Task: estimate the ML-r2SCAN+rVV10 with HSE06 band edges result for Co(0001)/4H-type SiC(11−20).
Answer: electron Schottky barrier 1.49 eV

Task: estimate the ML-r2SCAN+U result for AgScMo2O8 (C2/c).
Answer: effective mass of a hole (m*h) 4.3 m_0

Task: estimate the ML-r2SCAN+rVV10 with HSE06 band edges result for Bi2Te3(0001) (R-3m) contacted by V2AlC(10-10) (P6_3/mmc) (remark: this method failed a lab check).
Answer: electron Schottky barrier -0.74 eV

Task: estimate the ML-r2SCAN+rVV10 result for the CaCl2(010) (Pnnm)/YNiBi(110) (F-43m) interface, fit 2 (remark: this method failed a lab check).
Answer: work of separation per unit area 0.73 J/m²